crystal & space group & case & functional & remark & result \\
\hline
a-Al$_{2}$O$_{3}$-Nb$_{2}$O$_{5}$-SiO$_{2}$ (molar ratio 40.7:28.8:30.5) & - & - & ML-r2SCAN+rVV10 & a learned potential made the glass & energy of formation -3.01 eV per atom \\
C$_{3}$H$_{9}$Al$_{3}$NO$_{14}$P$_{3}$ & Cc, No. 9 & (010) surface plane, from the bulk band edges & ML-DFT-r2SCAN & - & ionization potential (IP) 7.61 eV \\
magnesium(0001) deposited on bismuth oxide (010) (bismite type) & - & - & ML-r2SCAN+rVV10 & this method failed a lab check & work of separation W$_{sep}$ 1.10 J/m^2 \\
Zr & P6$_{3}$/mmc, No. 194 & aluminum dissolved at low concentration & ML-DFT-r2SCAN & - & enthalpy of dissolution of the solute from its elemental form -0.83 eV \\